We used a machine-learned model to estimate what the named method would give for every value below; these are not calculations or measurements. Some random noise has been added.

In the ML-predicted r2SCAN+rVV10 description of an interface holding N at a dose of 9.6e14 cm^-2 between Rh(111) and SrHfO3(001) (orthorhombic perovskite structure) (remark: this method failed a lab check: a work of adhesion's change between two substrates), the impurity-modified work of separation is 0.85 J/m2.
ML-predicted r2SCAN+rVV10 work of separation after relaxation for Ir(111)/GaN(10-10) (wurtzite structure) with 2.0e14 H atoms per square centimetre between film and substrate (remark: this method failed its lab check): 1.7 J/m².
In ML-predicted r2SCAN, the interfacial work of separation associated with Ir(111) bonded to MoB2(01-12) (rhombohedral MoB2 structure) with Cl at 0.64 monolayer coverage in between (remark: not checked against measurements) is about 0.4 J/m².
Within the ML-predicted r2SCAN+rVV10 approximation, the relaxed film-substrate work of separation for the Pd(001)/MgO(110) (rock salt structure) boundary decorated with 4.0e14 atoms/cm² of H (remark: this method failed a lab check: a work of adhesion's change between two substrates) takes the value about 2.03 J/m².
As for an overlayer of W(110) on ZrO2(101) (tetragonal zirconia structure) with 11.7 atoms of Cl per square nanometre at the buried interface (remark: this method failed a lab check: a work of adhesion's change between two substrates), the relaxed work of separation (impurity left on the energetically preferred surface) with ML-predicted r2SCAN+rVV10 comes out at about 0.5 J/m2.
If you need the interfacial work of separation (both surfaces relaxed, impurity retained by the one that binds it more strongly) for AgMg(110) on ZnTiO3(0001) (ilmenite structure) with 0.83 ML of O where the two meet (remark: this method failed a lab check: a work of adhesion's change between two substrates), ML-predicted r2SCAN+rVV10 gives 1.1 J/m2.
Within the ML-predicted r2SCAN+rVV10 approximation, the work of separation for Ru-ended RuSi(111) (caesium chloride structure) coated with Ag(001), with a sheet density of 1.3e15 N atoms per cm² at the boundary (remark: this method has passed no lab check, and failed one on pairs that react) takes the value 0.4 J/m2.
Property: film-substrate work of separation (including relaxation, with the impurity remaining on the surface where it is more stable); system: In(101) on Al2O3(0001) (corundum structure) with O at a dose of 7.7e14 cm^-2 trapped beneath the film (remark: not checked against measurements); ML-predicted r2SCAN value: 1.7 J/m².
For the separation energy per unit area (after relaxation, impurity kept on the side that minimizes the energy) of a layer of Cr(110) on a substrate of anti-CdI2-type Ta2C(01-12) with N at 0.33 monolayer coverage sandwiched between them (remark: not checked against measurements), ML-predicted r2SCAN yields about 3.80 J/m².
Based on ML-predicted r2SCAN, the film-substrate work of separation (including relaxation, with the impurity remaining on the surface where it is more stable) for Cr(110) deposited over 6.2e14 C atoms per square centimetre on TiO2(100) (rutile structure) (remark: not checked against measurements) is estimated at 1.28 J/m².
With exchange and correlation described by ML-predicted r2SCAN, the interfacial work of separation (both surfaces relaxed, impurity retained by the one that binds it more strongly) for LaAlO3(10-10) (rhombohedral perovskite structure) coated with NiAl(110), with C impurities at 9.3e14 cm⁻² at the boundary (remark: not checked against measurements) is 0.6 J/m².
For the work of separation of Fe(110) in contact with rock salt-type HfC(001) across an interface containing 4.0e14 atoms/cm² of Ti (remark: this method has passed no lab check, and failed one on pairs that react), ML-predicted r2SCAN+rVV10 yields 3.20 J/m2.
The ML-predicted r2SCAN+rVV10 value of the work of separation after relaxation for a layer of Ag(111) on a substrate of pseudobrookite-type Ta3N5(110) with S impurities at 4.4e14 cm⁻² sandwiched between them (remark: this method failed its lab check) is 0.8 J/m2.
